Approximate values: calculated results with some random noise added.

Here the migration barrier (in all three dimensions) for Ga migration by the interstitial mechanism in Y3Al5O12 (Ia-3d, garnet, charge +1) is given by approximate DFT-HSE06 as 0.39 eV.
System: copper diffusing interstitially in orthorhombic yttrium fluoride (YF₃) (Pnma, orthorhombic, 1+ charge state); functional: approximate DFT-HSE06; migration barrier (along [0 1 0]): 1.0 eV.
The value we adopt for the approximate DFT-HSE06 migration barrier (in all three dimensions) of calcium diffusing interstitially in cubic magnesium oxide (MgO) (Fm3̄m, rock-salt, 2+ charge state) (remark: r2SCAN's barrier changed by -0.37 eV from the smaller supercell to the larger, so it may not be converged in the cell's size; In r2SCAN a form with the displaced host atom further from the guest, or the host further rearranged, lies up to 0.2 eV below the lowest compact form) is 2.0 eV.
The entry for H migration by the interstitial mechanism in Si3N4 (P63/m, β-phase, charge +1) records the approximate DFT-HSE06 migration barrier (along [0 0 1]) as 1.36 eV.
As for vacancy-mediated titanium diffusion on the lanthanum sublattice in trigonal lanthanum oxide (La₂O₃) (P3̄m1, hexagonal, 2- charge state), the migration barrier (within the (0 0 1) plane) with approximate DFT-r2SCAN comes out at about 1.96 eV.
The value we adopt for the approximate DFT-HSE06 migration barrier (in all three dimensions) of iron diffusing interstitially in cubic magnesium oxide (MgO) (Fm3̄m, rock-salt, 2+ charge state, unpaired electrons: 4) is 0.4 eV.
Entry for germanium diffusing interstitially in cubic zinc sulfide (ZnS) (F4̄3m, zinc-blende, 2+ charge state) (remark: The lowest form's or the saddle's largest moves, in the smaller cell and then in HSE06, add up to over 0.8 Å, so HSE06's value is less sure): approximate DFT-r2SCAN migration barrier (in all three dimensions) = about 1.0 eV.
As for boron diffusing interstitially in orthorhombic yttrium fluoride (YF₃) (Pnma, orthorhombic, 1- charge state, unpaired electrons: 2) (remark: In HSE06 the form with 0 unpaired electrons is 0.13 eV lower, and its own barrier is 1.29 eV), the migration barrier (within the (1 0 0) plane) with approximate DFT-HSE06 comes out at about 1.4 eV.
The migration barrier (in all three dimensions) obtained with approximate DFT-HSE06 for vacancy-mediated phosphorus diffusion on the nitrogen sublattice in cubic boron nitride (BN) (F4̄3m, zinc-blende, 1+ charge state) is about 7.28 eV.
